crystal & space group & theory & remark & top zone-centre optical mode [1/cm] \\
\hline
MoCr$_{3}$Zn$_{4}$RbF$_{21}$ & P$\bar{4}$ & ML-r2SCAN+U & without LO-TO splitting & 638 \\
WNbCa$_{2}$O$_{6}$ & P2$_{1}$/c & ML-r2SCAN+U & without LO-TO splitting & 750 \\
Sr3N2H4 & C2/m & ML-r²SCAN & without LO-TO splitting & 2917 \\
Hf$_{3}$Ba$_{3}$Rb$_{2}$Se$_{12}$ & I4$_{1}$/acd & ML-HSEsol & without LO-TO splitting & 287 \\
Bi$_{2}$HgF$_{8}$ & C2/m & ML-r²SCAN & without LO-TO splitting & 444 \\
Mn$_{4}$Ta$_{7}$GeO$_{24}$ & P4$_{2}$/mnm & ML-r²SCAN & without LO-TO splitting & 894 \\
Lu$_{2}$Ge$_{2}$O$_{7}$ & C2/m & ML-r²SCAN & without LO-TO splitting & 950 \\
CdNa$_{2}$I$_{4}$ & Pnma & ML-r²SCAN & without LO-TO splitting & 182 \\
V$_{3}$YO$_{9}$ & C222$_{1}$ & ML-r²SCAN & without LO-TO splitting & 1030 \\
WMn$_{3}$ & Fm$\bar{3}$m & ML-r²SCAN & without LO-TO splitting & 280 \\
Ti$_{3}$ReSb$_{4}$AsPt$_{4}$ & I$\bar{4}$2m & ML-r²SCAN & without LO-TO splitting & 284 \\
Mo$_{2}$NaRbO$_{4}$ & R$\bar{3}$m & ML-r2SCAN+U & without LO-TO splitting & 589 \\